Estimated by a model fitted to DFT

Formula & Method & Remark & Work of separation [J/m²] \\
\hline
orthorhombic BaAg$_2$(011) covered by CuAu-type NbIr(101) & estimated r2SCAN+rVV10 & - & 2.02 \\
hexagonal WS$_2$(0001) covered by rhombohedral LaCuO$_2$(01$\bar{1}$2) & estimated r2SCAN+rVV10 & - & 0.47 \\
Os(0001) on a SrVO$_3$(110) substrate & estimated r2SCAN+rVV10 & this method has passed no lab check, and failed one on pairs that react & 1.42 \\
cubic Na$_2$S(110) covered by cubic ZrC(100) & estimated r2SCAN+rVV10 & this method failed a lab check: work of separation & 0.68 \\
Pm-3m Cu3Au(111) on Pnma LaGaO3(110) & estimated r2SCAN+rVV10 & this method failed a lab check: work of separation & 0.94 \\
hexagonal VP(10$\bar{1}$0) covered by hexagonal C(0001) & estimated r2SCAN+rVV10 & - & 0.35 \\
Bi(0001) on a BeO(10$\bar{1}$0) substrate & estimated r2SCAN+rVV10 & this method failed a lab check: a work of adhesion's change between two substrates & 0.28 \\
P-6m2 MoP(10-10) on R-3m KPrS2(0001) & estimated r2SCAN+rVV10 & this method failed a lab check: work of separation & 0.42 \\
orthorhombic ScAlO$_3$(100) covered by hexagonal YGa$_2$(10$\bar{1}$1) & estimated r2SCAN+rVV10 & this method failed a lab check: work of separation & 1.35 \\
Na(110) on a LaPO$_4$(001) substrate & estimated r2SCAN+rVV10 & this method failed a lab check: a work of adhesion's change between two substrates & 0.65 \\
trigonal CaMg$_2$As$_2$(0001) covered by rhombohedral Sb$_2$Te$_3$(0001) & estimated r2SCAN+rVV10 & - & 0.51 \\
Hf(0001) on a corundum-structured In$_2$O$_3$(01$\bar{1}$2) substrate & estimated r2SCAN+rVV10 & this method failed a lab check: a work of adhesion's change between two substrates & 4.94 \\
hexagonal MoSe$_2$(0001) covered by orthorhombic PtF$_4$(100) & estimated r2SCAN+rVV10 & - & 0.65 \\
Pm-3m HfRu(110) on Cmc21 Ag5SbS4(010) & estimated r2SCAN+rVV10 & this method failed a lab check: work of separation & 2.7 \\
cubic CuI(100) covered by CsCl-type TbMg(100) & estimated r2SCAN+rVV10 & this method failed a lab check: work of separation & 1.96 \\
hexagonal AuSn(10$\bar{1}$1) covered by rhombohedral Ni$_3$Se$_2$(10$\bar{1}$1) & estimated r2SCAN+rVV10 & - & 1.09 \\
hexagonal WN(10$\bar{1}$0) covered by cubic Pd$_{13}$Te$_3$(100) & estimated r2SCAN+rVV10 & - & 1.8 \\
rhombohedral LaAlO$_3$(01$\bar{1}$2) covered by cubic La(100) & estimated r2SCAN+rVV10 & this method failed a lab check: work of separation & 1.48 \\
Pnma YScO3(100) on F-43m ZnS(100) & estimated r2SCAN+rVV10 & - & 0.95 \\
rhombohedral Al$_2$O$_3$(0001) covered by hexagonal YGa$_2$(0001) & estimated r2SCAN+rVV10 & this method failed a lab check: work of separation & 2.08 \\
orthorhombic Ru$_2$Si(010) covered by cubic HfB$_{12}$(110) & estimated r2SCAN+rVV10 & - & 5.15 \\
Fm-3m BaS(100) on Pn-3m Ag2O(110) & estimated r2SCAN+rVV10 & - & 1.22 \\
cubic PrH$_2$(110) covered by tetragonal Ni$_3$P(101) & estimated r2SCAN+rVV10 & - & 2.41 \\
Re(0001) on an Y$_2$Si$_2$O$_7$(110) substrate & estimated r2SCAN+rVV10 & this method failed a lab check: a work of adhesion's change between two substrates & 1.22 \\